Neural-network predictions for real and hypothetical materials (not simulated directly):

ML-r²SCAN run on Sc3TaO7 (space group Pnma), temperature: 300 finished: mean lattice thermal conductivity with one isotope of each element at 300 K by the Boltzmann equation in r2SCAN = 2.78 W/(m K)
ML-r2SCAN+rVV10 with HSE06 band edges run on Cmc21 Rb2S3(110) on F-43m GaAs(110), fit 2 finished: valence offset (film less substrate) = -0.41 eV
ML-HSE06 + spin-orbit coupling run on interface of AlAsP (P content 12.5%) with In0.375Ga0.625As0.9375P0.0625, (001) orientation, at the in-plane lattice constant of InP (remark: this method failed a lab check) finished: electron barrier from the first layer into the second = -0.50 eV
ML-r²SCAN run on Hf4PdSn (space group P21/m) finished: predicted band gap = 0.00 eV
ML-r2SCAN+rVV10 run on single-layer indium monoselenide on a rhenium (0001) electrode finished: unrelaxed work of separation = 2.33 J/m²
ML-HSE run on orthorhombic CoTeO3·H2O (space group P2_12_12_1) finished: predicted band gap = 4.18 eV
ML-r2SCAN, quasi-harmonic to first order run on tetragonal Mg8TaCu6Ru (space group P4/mmm) finished: mean linear thermal expansion at 300 K by r2SCAN = 16.2 10⁻⁶/K
ML-r²SCAN run on ScCoRu (space group P4122), (210) surface finished: surface energy = 2.25 J/m²
ML-r2SCAN+rVV10 run on trigonal Ba4V7BiTe8O4 (space group P-3m1), (01-12) slab finished: surface energy = 0.71 J/m²
ML-GGA-PBEsol run on monoclinic TiNbRu (space group P2/m) finished: shear modulus = 96 GPa
ML-r2SCAN with HSE06's shift run on melt-quenched amorphous Te-Se-Sb-Ge (24 at.% Se, 11 at.% Sb and 10 at.% Ge, balance Te) (remark: a learned potential made the glass; this method failed a lab check) finished: predicted Tauc gap = 0.76 eV
ML-r²SCAN run on monoclinic Sr3LaAs2Te (space group C2) finished: electronic permittivity = 9.3